According to ML-r2SCAN with HSE06 band edges, the N(O) defect in Al10ZnO16 (R3m) (remark: further charges may be stable) has an ε(0/-1) − Ev of 2.0 eV.

According to ML-r2SCAN+U+rVV10, VNbLi3AsO8 (C2/m) (remark: without LO-TO splitting) has a highest phonon wavenumber at q = 0 (without LO–TO splitting) of 869 cm^-1.

At the ML-r2SCAN+rVV10 with HSE06 band edges level, Sb2Te2Se(0001) (R-3m) deposited on ZnO(0001)A (P63mc) shows a valence band offset ΔEv (positive if lower in ZnO) of 2.0 eV.

According to ML-r2SCAN, AlV on amorphous HfO2 (remark: a learned potential made the glass) has an unrelaxed work of separation of 2.1 J m⁻².

At the ML-RPBE level, the (11-20) surface of Au2FeF (R3m) shows a ΔE_ads(COOH) at the RPBE level of -0.3 eV.

According to ML-r2SCAN+rVV10, the (100) surface of BaSrCr4O8 (P2) has an ionization potential of 2.4 eV.

At the ML-r2SCAN+rVV10 level, silicon-tellurium-selenium glass (29 at.% Si, 38 at.% Te and 33 at.% Se) (remark: a learned potential made the glass) shows a mass density of 4.0 g/cm^3.

At the ML-r2SCAN with HSE06's shift level, germanium-phosphorus-sulfur glass (45 at.% Ge, 27 at.% P and 28 at.% S) (remark: a learned potential made the glass; this method failed a lab check) shows an estimated Tauc band gap of 0.7 eV.

According to ML-r2SCAN+rVV10, HfGe2(010) (Cmcm) with a Nb4N5(100) (I4/m) overlayer (remark: this method failed a lab check) has a work of separation of 2.4 J m⁻².

According to ML-HSE06, Co2PbF6 (P-31m) has an ion-clamped dielectric constant of 2.5.

According to an ML model of the study of adsorption in HSE06+D4 (starting from r2SCAN's structures), the (0001) surface of CuCl (R-3m) has a ΔE_ads(H2O) at the HSE06-D4 level of -0.5 eV.

At the ML-r2SCAN level, Ho on GaP(110) shows an energy per unit interface area of -3.1 J m⁻².